Surrogate-model predictions

ML-HSE06 predicts that Na occupying one Zn site as a nearest neighbour of W substituting for In in InGaZnO4 (space group P2/m) (an ordered alloy) (remark: shallow levels aren't counted) has a +2/+1 thermodynamic level (from VBM) of 2.35 eV.
ML-HSE06 predicts that the Nb_Si-P_Si complex in alpha-quartz SiO2 (space group P3221) has a complex binding energy for total charge 0 of 1.95 eV.
estimated HSE06 gives the W_Ga-Zr_Ga complex in wurtzite GaN a fixed-charge binding energy (q = 0) of 0.42 eV.
estimated HSE06 gives the Fe_Al-Sb_Al complex in α-Al2O3 a binding energy (positive if they attract) (Fe_Al(-1) + Sb_Al(+2) → Fe_Al–Sb_Al(+1)) of 1.27 eV.
ML-estimated r2SCAN gives the +1 state of Re in interstitial configuration in YF3 (space group Pnma) (orthorhombic) a kinetic barrier to long-range diffusion of 1.67 eV.
surrogate r2SCAN predicts that interstitial In atoms [+1] in CaF2 (fluorite-type) has a rate-limiting migration barrier of 1.16 eV.
estimated HSE06 predicts that the Bi_Si substitutional defect directly beside a single Co interstitial in diamond cubic Si (remark: shallow levels aren't counted) has a E(+2/+1) − E_VBM of 0.71 eV.
surrogate HSE06 gives Sr occupying one B site immediately neighbouring an extra Be atom between lattice sites in zinc-blende BAs (remark: shallow levels aren't counted) a ε(0/-1) above the valence band maximum of 1 eV.
ML-HSE06 predicts that Pd on interstitial sites carrying total charge +1 in GeO2 (rutile) has a long-range migration barrier of 0.55 eV.
ML-predicted r2SCAN gives Au_int^0 in HfO2 (space group Pca21) (polar orthorhombic) a migration barrier of 1.31 eV.
ML-estimated r2SCAN predicts that Cl atom at an interstitial site in charge state +3 in hexagonal La2O3 has a hopping barrier for long-range diffusion of 1.55 eV.
estimated HSE predicts that an oxygen-on-nitrogen substitution paired with vanadium at an interstitial site in β-silicon nitride (remark: shallow levels aren't counted) has an E(0/+) - E$_{VBM}$ of 3.09 eV.